Estimates from a network trained on simulations (not calculations).

ML-r²SCAN+U predicts that PbBe3(P2O7)2 (space group P-1) has an elastic constant C13 of 46 GPa.

ML-r2SCAN predicts that NiPt2Ga (space group Fm-3m) has an interband contribution to ε2 at 2 eV of 20.4.

ML-r2SCAN gives the Hf-Mo-Zn compound Hf6MoZn5 (space group Cmmm) a percentage of solar radiation absorbed by an opaque slab of 46.1 %.

ML-r²SCAN+U predicts that MgMn(PO4)2 (space group P-3) (at 300 K) has a phonon frequency below which 50% of the heat is carried of 88.7 1/cm.

ML-r2SCAN gives iron zirconium boride (Fe6Zr2B) (space group Fm-3m) an average interband ε₂ between 800 and 2500 nm of 39.6.

ML-r2SCAN predicts that copper gadolinium iron oxide (CuGd3Fe4O12) (space group Pm) has an abs(P(EF)) of 71.3 %.

ML-r2SCAN gives H3N2 (space group R-3m) a ZPE of 209 meV per atom.

ML-r²SCAN shifted to the HSE06 gap predicts that lanthanum magnesium sulfide (La2MgS4) (space group Pnma) has a real refractive index (589 nm) of 2.30.

ML-r²SCAN+rVV10 predicts that a film of W(100) (Pm-3n) on HoTl(110) (Pm-3m), fit 2 has a work function of the film minus that of the substrate of 1.26 eV.

ML-HSE06 gives Al2Tl6Ag3Bi9Ir2Se24 (space group P-1) a predicted minimum vertical band gap in the presence of SOC of 0.85 eV.

ML-r2SCAN predicts that lead scandium copper sulfide (PbScCuS3) (space group Pnma) has a vibrational Helmholtz free energy at 298 K of -25 meV per atom.

ML-r²SCAN+rVV10 shifted to the HSE06 gap predicts that Si12H18BrN4O3Re (space group P-1) has a direct absorption onset at α = 10 μm⁻¹ of 4.07 eV.